Estimates, from a fitted model

# ML-estimated stiffness coefficient C11 [GPa]; ML-estimated thermal conductivity κ [W/m·K]; ML-estimated enthalpy of formation [eV/atom]; ML-estimated Debye temperature θ_D [kelvin]
Zn(NO3)2: 47 2.0 -0.63 280
Sr₀.₉La₀.₁TiO₃: 290 5.1 -3.49 519
LiPdF₃: 110 3.5 -2.20 350
Ge₀.₅₇Ni₀.₄₃: 210 29 -0.27 358
MgCr₁.₆₇Rh₀.₃₃O₄: 260 7.5 -2.46 594
La₀.₂Al₀.₈N: 290 5.4 -1.60 648
MnCrO₂: 220 6.5 -2.01 481
DyCo₂B₂Sb: 280 17 -0.56 413
WNbV: 330 50 -0.04 324
Sr₃NiN₂O₉ (No. 194): 130 1.7 -1.77 373
Na₃PI₄Br₆: 16 0.42 -0.90 114
BaNaF₃: 100 2.7 -3.71 352
Mg3GaPt2: 180 37 -0.71 298
Fe₂.₆Co₀.₄O₄: 270 6.9 -1.66 539
Ba₅Sc₃NO₁₂: 150 1.6 -3.13 365
KSrF₃ (No. 221): 90 3.0 -3.68 336